{"compound": "Sr₂MnP₄PdS₁₆", "space_group": "P-1, No. 2", "system": "at 300 K", "method": "ML-DFT-r2SCAN", "kL (no isotope scattering) [W/m·K]": 0.89}
{"compound": "CaMg₃GeN₄", "space_group": "Cm, No. 8", "system": "at 300 K", "method": "ML-DFT-r2SCAN", "kL (no isotope scattering) [W/m·K]": 9.8}
{"compound": "K₈Sr₂Ge₃P₈", "space_group": "I-4, No. 82", "system": "at 300 K", "method": "ML-r2SCAN+rVV10", "kL (no isotope scattering) [W/m·K]": 0.77}
{"compound": "YIrWO6", "space_group": "Pna21", "system": "temperature: 300", "method": "ML-DFT-r2SCAN", "direction-averaged phonon thermal conductivity of the isotopically pure crystal at room temperature from the Boltzmann transport equation with r2SCAN [W/m·K]": 8.1}
{"compound": "CdInSbSe", "space_group": "R3m", "method": "ML-DFT-r2SCAN", "direction-averaged phonon thermal conductivity of the isotopically pure crystal at room temperature from the Boltzmann transport equation with r2SCAN [W/m·K]": 6.2}
{"compound": "Mg₃O₂S", "space_group": "Pmc2₁, No. 26", "method": "ML-DFT-r2SCAN", "direction-averaged phonon thermal conductivity of the isotopically pure crystal at room temperature from the Boltzmann transport equation with r2SCAN [W/m·K]": 11.4}
{"compound": "ZnMgAl₄O₈", "space_group": "R3m, No. 160", "system": "at 300 K", "method": "ML-r2SCAN+U", "kL (no isotope scattering) [W/m·K]": 20.0}
{"compound": "tetragonal Ba₂MgSi₂O₇", "method": "ML-DFT-r2SCAN", "direction-averaged phonon thermal conductivity of the isotopically pure crystal at room temperature from the Boltzmann transport equation with r2SCAN [W/m·K]": 3.8}